Compound; Theory; Remark; Result
Ge₀.₄₆₈₇₅Si₀.₅₃₁₂₅/Ge₀.₂₅Si₀.₇₅, pseudomorphic on GaAs(001); ML-HSE06+SOC; this method failed a lab check; conduction-band edge of Si₀.₇₅Ge₀.₂₅ above that of Si₀.₅₃₁₂₅Ge₀.₄₆₈₇₅ -0.20 eV
Hg₀.₂₅Mg₀.₇₅S₀.₇₅Se₀.₂₅/AlP₀.₂₅As₀.₇₅, pseudomorphic on Al₀.₆₈₇₅Ga₀.₃₁₂₅As(001); ML-HSE06+SOC; this method failed a lab check; conduction-band edge of AlAs₀.₇₅P₀.₂₅ above that of Hg₀.₂₅Mg₀.₇₅S₀.₇₅Se₀.₂₅ 0.43 eV
GaP₀.₀₆₂₅As₀.₉₃₇₅/Al₀.₁₈₇₅Ga₀.₈₁₂₅P₀.₅Sb₀.₅, pseudomorphic on Ge₀.₉₃₇₅Sn₀.₀₆₂₅(110); ML-HSE06+SOC; this method failed a lab check; conduction-band edge of Al₀.₁₈₇₅Ga₀.₈₁₂₅P₀.₅Sb₀.₅ above that of GaAs₀.₉₃₇₅P₀.₀₆₂₅ 0.31 eV
Al₀.₆₂₅Ga₀.₃₇₅As₀.₁₂₅Sb₀.₈₇₅/Ga₀.₉₃₇₅Al₀.₀₆₂₅Sb, pseudomorphic on InP(001); ML-HSE06+SOC; this method failed a lab check; conduction-band edge of Al₀.₀₆₂₅Ga₀.₉₃₇₅Sb above that of Al₀.₆₂₅Ga₀.₃₇₅As₀.₁₂₅Sb₀.₈₇₅ -0.06 eV
Ga₀.₆₂₅Al₀.₃₇₅P/Zn₀.₀₆₂₅Mg₀.₉₃₇₅S₀.₈₁₂₅Se₀.₁₈₇₅, pseudomorphic on Si₀.₅₆₂₅Ge₀.₄₃₇₅(001); ML-HSE06+SOC; this method failed a lab check; conduction-band edge of Zn₀.₀₆₂₅Mg₀.₉₃₇₅S₀.₈₁₂₅Se₀.₁₈₇₅ above that of Al₀.₃₇₅Ga₀.₆₂₅P 0.33 eV
GaP/Al₀.₇₅In₀.₂₅P, pseudomorphic on GaAs(001); ML-HSE06+SOC; this method failed a lab check; conduction-band edge of In₀.₂₅Al₀.₇₅P above that of GaP -0.10 eV
In₀.₇₅Al₀.₁₈₇₅Ga₀.₀₆₂₅As₀.₇₅Sb₀.₂₅/InSb₀.₀₆₂₅As₀.₉₃₇₅, pseudomorphic on GaSb(110); ML-HSE06+SOC; this method failed a lab check; conduction-band edge of InAs₀.₉₃₇₅Sb₀.₀₆₂₅ above that of In₀.₇₅Al₀.₁₈₇₅Ga₀.₀₆₂₅As₀.₇₅Sb₀.₂₅ -0.29 eV
GaAs0.4375Sb0.5625/CdS0.8125Te0.1875 on GaAs0.625Sb0.375(110); ML-HSE06+SOC; this method failed a lab check; conduction-band edge of CdS₀.₈₁₂₅Te₀.₁₈₇₅ above that of GaAs₀.₄₃₇₅Sb₀.₅₆₂₅ -0.49 eV
Ga₀.₃₁₂₅In₀.₆₈₇₅Sb/Al₀.₇₅In₀.₂₅Sb, pseudomorphic on InP(001); ML-HSE06+SOC; this method failed a lab check; conduction-band edge of In₀.₂₅Al₀.₇₅Sb above that of In₀.₆₈₇₅Ga₀.₃₁₂₅Sb 0.34 eV
Ge₀.₇₅Si₀.₂₅/Al₀.₃₁₂₅In₀.₆₈₇₅P, pseudomorphic on Al₀.₃₇₅Ga₀.₆₂₅As(001); ML-HSE06+SOC; this method failed a lab check; conduction-band edge of In₀.₆₈₇₅Al₀.₃₁₂₅P above that of Si₀.₂₅Ge₀.₇₅ 0.29 eV
Ge₀.₆₈₇₅Si₀.₃₁₂₅/Ga₀.₆₂₅Al₀.₃₇₅As, pseudomorphic on GaAs(001); ML-HSE06+SOC; this method failed a lab check; conduction-band edge of Al₀.₃₇₅Ga₀.₆₂₅As above that of Si₀.₃₁₂₅Ge₀.₆₈₇₅ 0.31 eV
Ga₀.₇₅In₀.₂₅As/In₀.₄₃₇₅Al₀.₁₈₇₅Ga₀.₃₇₅As, pseudomorphic on AlP(001); ML-HSE06+SOC; this method failed a lab check; conduction-band edge of In₀.₄₃₇₅Al₀.₁₈₇₅Ga₀.₃₇₅As above that of In₀.₂₅Ga₀.₇₅As -0.03 eV
In0.9375Ga0.0625Sb/In0.8125Al0.1875Sb on In0.3125Ga0.6875Sb(001); ML-HSE06+SOC; this method failed a lab check; conduction-band edge of In₀.₈₁₂₅Al₀.₁₈₇₅Sb above that of In₀.₉₃₇₅Ga₀.₀₆₂₅Sb 0.25 eV
Zn0.5625Mg0.4375Se0.0625Te0.9375/CdS0.5625Se0.4375 on CdSe(001); ML-HSE06+SOC; this method failed a lab check; conduction-band edge of CdS₀.₅₆₂₅Se₀.₄₃₇₅ above that of Zn₀.₅₆₂₅Mg₀.₄₃₇₅Se₀.₀₆₂₅Te₀.₉₃₇₅ -1.37 eV
Ga₀.₁₂₅Al₀.₈₇₅N/In₀.₁₂₅Al₀.₃₇₅Ga₀.₅N, pseudomorphic on GaN(0001); ML-HSE06+SOC; this method failed a lab check; conduction-band edge of In₀.₁₂₅Al₀.₃₇₅Ga₀.₅N above that of Al₀.₈₇₅Ga₀.₁₂₅N -1.09 eV
Ga₀.₂₅Al₀.₇₅Sb/InSb₀.₁₈₇₅As₀.₈₁₂₅, pseudomorphic on InP(001); ML-HSE06+SOC; this method failed a lab check; conduction-band edge of InAs₀.₈₁₂₅Sb₀.₁₈₇₅ above that of Al₀.₇₅Ga₀.₂₅Sb -1.02 eV